Values estimated by a neural network

In0.5625Ga0.4375As/In0.625Ga0.375As on InP(001); ML-HSE06 with spin–orbit coupling (remark: this method failed a lab check); electron barrier from the first layer into the second: -0.05 eV
Sc5CoGa4 (space group P4/mmm); ML-DFT (r2SCAN); formation energy: -0.59 eV/atom
triclinic CaZrGeO₅ (space group P1̄), Zr-site Zn (ZnZr), under the most favorable growth conditions for the defect; ML-r2SCAN with HSE06 band edges (remark: further charges may be stable); formation energy with Fermi level in mid gap: 1.18 eV
C in the Rh matrix (T = 800 K); ML-DFT (r2SCAN); free energy of segregation to grain boundaries: -0.73 eV
51.7B₂O₃-33.3SiO₂-15K₂O glass (mol%); ML-DFT (r2SCAN) (remark: a learned potential made the glass); static dielectric constant: 4.84
monoclinic Sc₂Cu₃Ag₃Sb₈S₁₈ (space group C2/c); ML-DFT (r2SCAN); shear modulus: 20.1 GPa
Si₀.₆₁Al₀.₃₉O₀.₉₀₂N₀.₆₀₂ glass; ML-DFT (r2SCAN) (remark: a learned potential made the glass); formation energy: -2.16 eV/atom
AlRu on amorphous HfSiO4; ML-DFT (r2SCAN) (remark: a learned potential made the glass; this method failed a lab check); effective work function: 4.14 eV
Sr2NiIrO6 (space group P21/c); ML-r2SCAN+U; electron effective mass: 4.4 m_e
trigonal YAlWO₆ (space group P3̄1c); ML-DFT (r2SCAN); hole mass: 3.7 m_e
NiSi2 on H-terminated diamond(001); ML-r2SCAN with HSE06 band edges (remark: this method failed a lab check); electron barrier: 4.91 eV
amorphous Al92Y8 oxide; ML-DFT (r2SCAN) (remark: a learned potential made the glass); static dielectric constant: 9.3
orthorhombic Sr₂CuGe₃ (space group Fmmm); ML-hybrid DFT (HSE06); estimated band gap: 0.00 eV
monoclinic NaSrBiW₂SO₁₂ (space group Cc); ML-DFT (r2SCAN); bulk modulus: 71 GPa
β-gallia-structured Ga₂O₃ (100) covered by Cr (110); ML-r2SCAN+rVV10 with HSE06 band edges; electron barrier: 0.16 eV
Sr6Fe16Ga7 (space group Fm-3m); ML-r2SCAN, quasi-harmonic to first order; mean linear thermal expansion at 300 K by r2SCAN: 13.4 10⁻⁶/K